# Neural-network predictions

P42/mnm CrO2(100) on Cmc21 Si2N2O(110)
functional: ML-r2SCAN+rVV10
remark: this method failed a lab check
work of separation W_sep: 1.80 J/m^2

KZr2TiN4 [No. 166], (10-11) face
functional: ML-DFT (r2SCAN)
surface energy per unit area: 1.17 J/m^2

RbAg3O2 [No. 12]
functional: ML-hybrid DFT (HSE06)
predicted bandgap: 1.60 eV

Cu72AuSi23 [No. 187]
functional: ML-DFT (r2SCAN)
plasma energy ħω_p: 4.38 eV

LaCoMgAlO6 [No. 7]
functional: ML-hybrid DFT (HSE06)
predicted bandgap: 2.36 eV

P63/mmc WSe2(0001) on P4mm BaTiO3(110)
functional: ML-r2SCAN+rVV10 with HSE06 band edges
valence band offset (WSe2 relative to BaTiO3): 1.95 eV

Co2Be [I4/mcm]
functional: ML-DFT (r2SCAN)
αV/3 at room temperature: 11.2 ppm/K

NbB/β-Ga2O3 (-201) interface
functional: ML-r2SCAN with HSE06 band edges
remark: this method failed a lab check
n-type Schottky barrier height: -0.07 eV

TaNi2/ZnO (10-10) interface
functional: ML-DFT (r2SCAN)
interfacial energy γ: 0.79 J/m^2

a-SiTiBOxNy (Si:Ti:B = 84:15:1, O:N = 75:25)
functional: ML-DFT (r2SCAN)
remark: a learned potential made the glass
static dielectric constant: 6.34

Rb8H8Mg7TiO16 [C2/m]
functional: ML-DFT (r2SCAN)
predicted bandgap: 3.79 eV

LiAl3Mo3Br13 [No. 2]
functional: ML-r2SCAN+U+rVV10
mh*: 10.3 m_0

KNbTeO6 [P4122], neutral O vacancy, O-rich
functional: ML-hybrid DFT (HSE06)
E_form: 2.20 eV

CrPt2As4 [C2/m]
functional: ML-DFT (r2SCAN)
plasma energy ħω_p: 3.37 eV

LiCaInF6 [No. 163]
functional: ML-DFT (r2SCAN)
average electron effective mass: 0.70 m_0

TiRu/InAs (100) interface
functional: ML-r2SCAN with HSE06 band edges
remark: this method failed a lab check
n-type Schottky barrier height: -0.41 eV

Na5UO6 [No. 12]
functional: ML-DFT (r2SCAN)
average electron effective mass: 33 m_0

K2MnVBi2RhS8 [No. 12]
functional: ML-DFT (r2SCAN)
shear modulus G: 22.8 GPa

BaSn2VF8 [No. 2]
functional: ML-r2SCAN+U
bulk modulus K: 32.0 GPa

Fm-3m YH2(110) on P4mm BaTiO3(110)
functional: ML-r2SCAN+rVV10 with HSE06 band edges
remark: this method failed a lab check
n-type Schottky barrier height: -0.01 eV

CePt3 [No. 221]
functional: ML-DFT (LDA)
bulk modulus K: 219 GPa

a-Zr0.81Ca0.19O1.81
functional: ML-r2SCAN+rVV10
remark: a learned potential made the glass
energy of formation: -3.63 eV/atom

R-3c TeO3(10-11) on P213 TaSi(100)
functional: ML-r2SCAN+rVV10 with HSE06 band edges
valence band offset (TeO3 relative to TaSi): -2.59 eV

SiAs2Se4 [No. 84], temperature: 300
functional: ML-r2SCAN+rVV10
average lattice thermal conductivity κL at room temperature without isotope scattering (Boltzmann transport equation, r2SCAN): 1.33 W/(m K)